Machine-learning estimates, not calculations

* body-centered cubic Mo (110) covered by hexagonal MoC (11-20): ML-r2SCAN+rVV10 work of separation 5.24 J/m2
* Li3PO4 (010) (lithiophosphate type)/Ag (001) interface: ML-r2SCAN+rVV10 (remark: this method failed a lab check: a work of adhesion's change between two substrates) work of separation 0.53 J/m2
* Im-3m V(100) on Fm-3m Rb2O(111): ML-r2SCAN+rVV10 (remark: this method failed a lab check: work of separation) work of separation 0.42 J/m2
* cubic ZrN (100) covered by cubic LaMg2 (100): ML-r2SCAN+rVV10 work of separation 1.8 J/m2
* Fm-3m TiC(100) on Cc Cu2GeSe3(010): ML-r2SCAN+rVV10 (remark: this method failed a lab check: work of separation) work of separation 1.04 J/m2
* orthorhombic InS (101) covered by hexagonal BN (0001): ML-r2SCAN+rVV10 work of separation 0.26 J/m2
* R-3 SbI3(10-11) on P21/c TaON(100): ML-r2SCAN+rVV10 work of separation 0.55 J/m2
* hcp Er (0001) covered by cubic MgAu (110): ML-r2SCAN+rVV10 work of separation 2.43 J/m2
* C-ended Ti3AlC (001) (antiperovskite type)/Rh (111) interface: ML-r2SCAN+rVV10 (remark: this method has passed no lab check, and failed one on pairs that react) work of separation 4.66 J/m2
* orthorhombic SiSe2 (110) covered by AlB2-type YbSi2 (11-21): ML-r2SCAN+rVV10 (remark: this method failed a lab check: work of separation) work of separation 0.63 J/m2
* GaPO4 (01−12) (berlinite type)/Fe (110) interface: ML-r2SCAN+rVV10 (remark: this method failed a lab check: a work of adhesion's change between two substrates) work of separation 1.73 J/m2
* tetragonal Pr2O2Te (101) covered by rhombohedral RbLuSe2 (0001): ML-r2SCAN+rVV10 work of separation 0.7 J/m2
* YAlO3 (010) (orthorhombic perovskite type)/TiAl (101) interface: ML-r2SCAN+rVV10 (remark: this method failed a lab check: a work of adhesion's change between two substrates) work of separation 2.61 J/m2
* rhombohedral ZnGeO3 (0001) covered by monoclinic MoO2 (10-1): ML-r2SCAN+rVV10 (remark: this method failed a lab check: work of separation) work of separation 0.61 J/m2
* orthorhombic CaBr2 (100) covered by cubic ThN (100): ML-r2SCAN+rVV10 (remark: this method failed a lab check: work of separation) work of separation 0.46 J/m2
* MoB2 (01−12) (rhombohedral MoB2 type)/Na (110) interface: ML-r2SCAN+rVV10 (remark: this method has passed no lab check, and failed one on pairs that react) work of separation 1.63 J/m2
* cubic Ir (111) covered by cubic LaSe (100): ML-r2SCAN+rVV10 work of separation 2.81 J/m2
* cubic ZrRh3 (111) covered by L12 VRh3 (111): ML-r2SCAN+rVV10 work of separation 5.38 J/m2
* orthorhombic Na2PtO2 (011) covered by hexagonal Ta2GaC (0001): ML-r2SCAN+rVV10 (remark: this method failed a lab check: work of separation) work of separation 0.85 J/m2
* Pb(001) on SiC(10−10) (4H structure): ML-r2SCAN+rVV10 (remark: this method failed its lab check) work of separation 1.71 J/m2
* C2/m Ga2O3(100) on Fdd2 Ba3P4(110): ML-r2SCAN+rVV10 work of separation 0.82 J/m2
* Co2Si-type Ni2Ge (001) covered by rutile-type RuO2 (110): ML-r2SCAN+rVV10 work of separation 2.4 J/m2
* orthorhombic K2PtS2 (001) covered by hexagonal Be (10-10): ML-r2SCAN+rVV10 (remark: this method failed a lab check: work of separation) work of separation 0.41 J/m2
* Ta3N5 (011) (pseudobrookite type)/Ni (001) interface: ML-r2SCAN+rVV10 (remark: this method failed its lab check) work of separation 2.39 J/m2
* orthorhombic NiGe (011) covered by cubic ThN (100): ML-r2SCAN+rVV10 work of separation 2.14 J/m2
* monoclinic V2O5 (001) covered by rhombohedral HgIn (10-14): ML-r2SCAN+rVV10 (remark: this method failed a lab check: work of separation) work of separation 1.04 J/m2
* orthorhombic K2PtS2 (011) covered by NiAs-type RhTe (10-11): ML-r2SCAN+rVV10 (remark: this method failed a lab check: work of separation) work of separation 0.55 J/m2
* P42/mnm CoGa3(001) on I4/mmm WSi2(001): ML-r2SCAN+rVV10 work of separation 3.35 J/m2
* P4/mbm V3B2(201) on Fm-3m YSe(100): ML-r2SCAN+rVV10 work of separation 2.04 J/m2
* Pm-3m Ni3Si(111) on Fd-3m C(111): ML-r2SCAN+rVV10 (remark: this method failed a lab check: work of separation) work of separation 5.63 J/m2
* cubic Rb2Te (111) covered by α-Tl (10-11): ML-r2SCAN+rVV10 (remark: this method failed a lab check: work of separation) work of separation 0.35 J/m2
* tetragonal YB4 (100) covered by face-centered cubic Pd (111): ML-r2SCAN+rVV10 work of separation 3.6 J/m2